{"compound": "SrCu2Si", "space_group": "P63/mmc", "method": "ML-r2SCAN, quasi-harmonic to first order", "direction-averaged linear expansion coefficient α_L(300 K) computed with the r2SCAN functional [10⁻⁶/K]": 14.7}
{"compound": "barium iridium arsenide (BaIr2As2)", "space_group": "I4/mmm, No. 139", "method": "ML-r²SCAN", "average linear thermal expansion coefficient at 300 K [10⁻⁶/K]": 12.2}
{"compound": "Ga4Co2Re3Au12 intermetallic", "space_group": "Cmc2_1, No. 36", "method": "ML-r2SCAN, quasi-harmonic to first order", "direction-averaged linear expansion coefficient α_L(300 K) computed with the r2SCAN functional [10⁻⁶/K]": 13.5}
{"compound": "Ta3Al6Mo3Pb5 intermetallic", "space_group": "Ibam, No. 72", "method": "ML-r2SCAN, quasi-harmonic to first order", "direction-averaged linear expansion coefficient α_L(300 K) computed with the r2SCAN functional [10⁻⁶/K]": 10.8}